Estimated by a model fitted to DFT

1. R3m InSe(0001) with an I-42m Cu2ZnSiTe4(110) overlayer: ML-r2SCAN+rVV10 work of separation (WoS) 0.2 J m⁻²
2. P63/mmc MnAs(10-10) with a C2/m Pt3Si(11-1) overlayer: ML-r2SCAN+rVV10 work of separation (WoS) 2.3 J m⁻²
3. Fm-3m AcH2(110) with a Fm-3m HfB12(110) overlayer: ML-r2SCAN+rVV10 work of separation (WoS) 2.2 J m⁻²
4. R-3m KTbS2(0001) with a Fm-3m Rh(100) overlayer: ML-r2SCAN+rVV10 (remark: this method failed a lab check: work of separation) work of separation (WoS) 0.5 J m⁻²